Eu2Mg3H10 (C2/m) by ML-r2SCAN meta-GGA → mean electron effective mass 0.74 m_e